Rough figures, taken from calculations and perturbed at random

GaAs (space group F-43m), Al substituting Ga and migrating via a Ga vacancy carrying total charge -3, zinc-blende by approximate r2SCAN -> activation energy for migration (in all three dimensions) 1.8 eV